Surrogate-model predictions

Calculations on Fm-3m Rh(111) on I-42d AgInS2(101) with surrogate r2SCAN+rVV10 (remark: this method failed a lab check: work of separation) yield a work per unit area to separate the interface into two free surfaces of 2.11 J m-2.

With surrogate r2SCAN+rVV10, we obtain for Pm-3m TiIr3(100) on F-43m GaAs(100) (remark: this method failed a lab check: work of separation) a work per unit area to separate the interface into two free surfaces of 3.78 J m-2.

Calculations on tetragonal HfO2(001) grown on orthorhombic Si2N2O(110) with surrogate r2SCAN+rVV10 yield a work per unit area to separate the interface into two free surfaces of 2.79 J m-2.

With surrogate r2SCAN+rVV10, we obtain for hexagonal WC(10-10) grown on hcp Os(10-10) a work per unit area to separate the interface into two free surfaces of 5.5 J m-2.

Calculations on I41/amd Mo2N(001) on P63mc CdSe(10-10) with surrogate r2SCAN+rVV10 (remark: this method failed a lab check: work of separation) yield a work per unit area to separate the interface into two free surfaces of 1.6 J m-2.

With surrogate r2SCAN+rVV10, we obtain for hexagonal Hf(0001) grown on C15 HfMo2(110) a work per unit area to separate the interface into two free surfaces of 4.3 J m-2.

Calculations on tetragonal TiSb2(101) grown on tetragonal MnPd(110) with surrogate r2SCAN+rVV10 yield a work per unit area to separate the interface into two free surfaces of 2.46 J m-2.

With surrogate r2SCAN+rVV10, we obtain for FeB-type ZrGe(001) grown on L21 Co2FeAl(110) a work per unit area to separate the interface into two free surfaces of 2.88 J m-2.

With surrogate r2SCAN+rVV10, we obtain for Im-3m Nb(111) on I-42d CaGeN2(110) (remark: this method failed a lab check: work of separation) a work per unit area to separate the interface into two free surfaces of 3.14 J m-2.

With surrogate r2SCAN+rVV10, we obtain for bcc W(100) grown on PbFCl-type BaHCl(001) (remark: this method failed a lab check: work of separation) a work per unit area to separate the interface into two free surfaces of 0.79 J m-2.

With surrogate r2SCAN+rVV10, we obtain for hexagonal Pt2Si3(0001) grown on hexagonal YB2(10-11) a work per unit area to separate the interface into two free surfaces of 3.11 J m-2.

Calculations on tetragonal SrHCl(001) grown on monoclinic As2Te3(100) with surrogate r2SCAN+rVV10 yield a work per unit area to separate the interface into two free surfaces of 0.15 J m-2.

With surrogate r2SCAN+rVV10, we obtain for cubic HoTl(110) grown on rhombohedral RbDyO2(10-14) (remark: this method failed a lab check: work of separation) a work per unit area to separate the interface into two free surfaces of 1.23 J m-2.

With surrogate r2SCAN+rVV10, we obtain for Pnma TiSi(210) on Immm V3B4(001) a work per unit area to separate the interface into two free surfaces of 3.9 J m-2.

With surrogate r2SCAN+rVV10, we obtain for rhombohedral Y2C(0001) grown on monoclinic NbTe2(20-1) a work per unit area to separate the interface into two free surfaces of 2.6 J m-2.

With surrogate r2SCAN+rVV10, we obtain for fcc Al(100) grown on cubic Ge(111) (remark: this method failed a lab check: work of separation) a work per unit area to separate the interface into two free surfaces of 1.91 J m-2.

Calculations on cubic PtSn2(111) grown on rhombohedral CrI3(0001) with surrogate r2SCAN+rVV10 (remark: this method failed a lab check: work of separation) yield a work per unit area to separate the interface into two free surfaces of 0.44 J m-2.

Calculations on cubic Ca(100) grown on perovskite YScO3(001) with surrogate r2SCAN+rVV10 (remark: this method failed a lab check: work of separation) yield a work per unit area to separate the interface into two free surfaces of 1.27 J m-2.

Calculations on TiO2(110) [P42/mnm] grown on tetragonal Tb2O2Te(101) with surrogate r2SCAN+rVV10 yield a work per unit area to separate the interface into two free surfaces of 1.26 J m-2.

With surrogate r2SCAN+rVV10, we obtain for Pm-3m RuAl(100) on P63/mmc LaSeF(0001) (remark: this method failed a lab check: work of separation) a work per unit area to separate the interface into two free surfaces of 1.15 J m-2.

With surrogate r2SCAN+rVV10, we obtain for hexagonal Mg(10-10) grown on rhombohedral B6P(01-12) (remark: this method failed a lab check: work of separation) a work per unit area to separate the interface into two free surfaces of 2.54 J m-2.

Calculations on cubic NiAl(110) grown on orthorhombic RuSb2(110) with surrogate r2SCAN+rVV10 (remark: this method failed a lab check: work of separation) yield a work per unit area to separate the interface into two free surfaces of 1.33 J m-2.

Calculations on C15 MgCu2(100) grown on cubic Cs2SnCl6(110) with surrogate r2SCAN+rVV10 (remark: this method failed a lab check: work of separation) yield a work per unit area to separate the interface into two free surfaces of 0.91 J m-2.

With surrogate r2SCAN+rVV10, we obtain for hexagonal Ti2AlC(0001) grown on cubic Co2MnSi(110) a work per unit area to separate the interface into two free surfaces of 4.7 J m-2.

Calculations on the Ni(111)/C49-structured TiSi2(010) interface with surrogate r2SCAN+rVV10 (remark: this method has passed no lab check, and failed one on pairs that react) yield a reversible work per unit area to separate the interface into two free surfaces of 4.3 J m-2.

With surrogate r2SCAN+rVV10, we obtain for γ′-Cu3Al(100) grown on cubic RuAl(100) a work per unit area to separate the interface into two free surfaces of 4.23 J m-2.

With surrogate r2SCAN+rVV10, we obtain for cubic HfW2(100) grown on tetragonal WSi2(110) a work per unit area to separate the interface into two free surfaces of 4.63 J m-2.

Calculations on tetragonal Nb5Se4(110) grown on orthorhombic W2C(010) with surrogate r2SCAN+rVV10 yield a work per unit area to separate the interface into two free surfaces of 2.85 J m-2.

With surrogate r2SCAN+rVV10, we obtain for cubic Nb3Sn(110) grown on cubic LaRh2(110) a work per unit area to separate the interface into two free surfaces of 5.26 J m-2.

Calculations on cubic ScPt3(110) grown on hexagonal PtSn(10-11) with surrogate r2SCAN+rVV10 yield a work per unit area to separate the interface into two free surfaces of 3.39 J m-2.

With surrogate r2SCAN+rVV10, we obtain for F-43m NiMnSb(111) on Pm-3n Nb3Te(111) a work per unit area to separate the interface into two free surfaces of 3.6 J m-2.

With surrogate r2SCAN+rVV10, we obtain for the Fe(110)/Ni2B(112) interface (remark: this method has passed no lab check, and failed one on pairs that react) a reversible work per unit area to separate the interface into two free surfaces of 4.68 J m-2.